# Predictions of a model fitted to DFT for real and hypothetical materials

We ran ML-DFT-r2SCAN on amorphous Ti48Ga36Y16 oxide (remark: a learned potential made the glass) and found that its predicted band gap including tail states is 3.19 eV.
When non-crystalline As₃₄Ge₃S₅₈Si₅ is calculated with ML-DFT-HSE06 (remark: a learned potential made the glass), the predicted gap without tail states is 2.78 eV.
When non-crystalline Si₀.₇₁Al₀.₂₄Y₀.₀₅OxNy (N/(N+O) = 0.2) is calculated with ML-DFT-HSE06 (remark: a learned potential made the glass), the predicted band gap including tail states is 4.84 eV.
We ran ML-DFT-r2SCAN on non-crystalline Ga₀.₅₁Al₀.₄₉OxNy (N/(N+O) = 0.2) (remark: a learned potential made the glass) and found that its predicted band gap including tail states is 2.79 eV.
When non-crystalline Al₂O₃-SiO₂-TiO₂ (27.2 mol% SiO₂ and 12.8 mol% TiO₂, balance Al₂O₃) is calculated with ML-DFT-HSE06 (remark: a learned potential made the glass), the predicted band gap including tail states is 4.54 eV.
We ran ML-DFT-HSE06 on non-crystalline As₇S₈₄Si₉ (remark: a learned potential made the glass) and found that its predicted gap without tail states is 3.23 eV.
When non-crystalline Ta₀.₅₁Si₀.₄₉OxNy (N/(N+O) = 0.34) is calculated with ML-DFT-r2SCAN (remark: a learned potential made the glass), the predicted band gap including tail states is 2.40 eV.
We ran ML-r2SCAN+D3 on non-crystalline As₁₅S₅₉Si₂₆ (remark: a learned potential made the glass) and found that its predicted gap without tail states is 2.63 eV.
We ran ML-DFT-HSE06 on non-crystalline Si₀.₈₈Y₀.₀₈Ti₀.₀₄OxNy (N/(N+O) = 0.38) (remark: a learned potential made the glass) and found that its predicted band gap including tail states is 3.50 eV.
We ran ML-DFT-HSE06 on non-crystalline Si₀.₄₈Sc₀.₂Al₀.₂Mg₀.₁₂OxNy (N/(N+O) = 0.13) (remark: a learned potential made the glass) and found that its predicted band gap including tail states is 4.66 eV.
We ran ML-DFT-HSE06 on non-crystalline As₁₅S₃₇Se₄₂Ta₆ (remark: a learned potential made the glass) and found that its predicted gap without tail states is 2.27 eV.
When non-crystalline As₂₀Sb₁₆Se₆Si₁₄Te₄₄ is calculated with ML-DFT-HSE06 (remark: a learned potential made the glass), the predicted gap without tail states is 1.56 eV.